Estimates for ideal, clean interfaces

- P4/mmm TiAlN2(110) [rock salt (100)] on P63/mmc YCuO2(11-20): ML-predicted r²SCAN+rVV10 (remark: this method failed a lab check: work of separation) work of separation 1.67 J m⁻²
- cubic MgPd(110)/cubic Fe4N(100) junction: ML-predicted r²SCAN+rVV10 work of separation 2.82 J m⁻²
- bcc Mo(100)/cubic RhSi(100) junction: ML-predicted r²SCAN+rVV10 work of separation 4.2 J m⁻²
- tetragonal TiAl3(112)/orthorhombic KAuO2(010) junction: ML-predicted r²SCAN+rVV10 (remark: this method failed a lab check: work of separation) work of separation 0.28 J m⁻²
- hexagonal NbB2(0001)/γ′-Cu3Al(001) junction: ML-predicted r²SCAN+rVV10 work of separation 4.08 J m⁻²
- bcc W(100)/rock-salt ThSe(100) junction: ML-predicted r²SCAN+rVV10 work of separation 2.48 J m⁻²
- cubic Nb3Ge(100)/SiO2(001) (P41212) junction: ML-predicted r²SCAN+rVV10 (remark: this method failed a lab check: work of separation) work of separation 3.47 J m⁻²
- Rh(111) bonded to MgSiN2(100): ML-predicted r²SCAN+rVV10 (remark: this method failed its lab check) work of separation 2.61 J m⁻²
- trigonal V6C5(0001)/cubic TiRu(111) junction: ML-predicted r²SCAN+rVV10 work of separation 5.13 J m⁻²
- C15 YPt2(111)/fcc Rh(111) junction: ML-predicted r²SCAN+rVV10 work of separation 4.25 J m⁻²
- rhombohedral PdCoO2(01-12)/rhombohedral RbTbSe2(10-14) junction: ML-predicted r²SCAN+rVV10 (remark: this method failed a lab check: work of separation) work of separation 0.78 J m⁻²
- Ta(110) bonded to YAlO3(010): ML-predicted r²SCAN+rVV10 (remark: this method failed a lab check: a work of adhesion's change between two substrates) work of separation 2.85 J m⁻²
- fcc Cu(110)/cubic Rb2TeCl6(110) junction: ML-predicted r²SCAN+rVV10 (remark: this method failed a lab check: work of separation) work of separation 0.42 J m⁻²
- tetragonal MoO2(100)/monoclinic As2Te3(001) junction: ML-predicted r²SCAN+rVV10 (remark: this method failed a lab check: work of separation) work of separation 0.32 J m⁻²
- P4/nmm LaOF(001) on Fm-3m GeTe(110): ML-predicted r²SCAN+rVV10 work of separation 0.45 J m⁻²
- trigonal CaMg2As2(0001)/orthorhombic AlGaN2(100) [wurtzite (11-20)] junction: ML-predicted r²SCAN+rVV10 work of separation 1.55 J m⁻²